Compound; Space group; Theory; Remark; Result
trigonal TiAl₁₀GaPd₄Au₃; P3m1; ML-r2SCAN; -; estimated band-gap energy 0.00 eV
orthorhombic Y₃Ru₂Al₉; Immm; ML-r2SCAN; -; plasma frequency ωp 2.63 eV
Rh(111) (Fm-3m)/AlSb(110) (F-43m) interface; -; ML-r²SCAN+rVV10 with HSE06 band edges; this method failed a lab check; electron injection barrier 0.85 eV
Pt(001) on ZrO2-ended BaZrO3(001) (cubic perovskite structure); -; ML-r²SCAN+rVV10 with HSE06 band edges; -; electron injection barrier 2.36 eV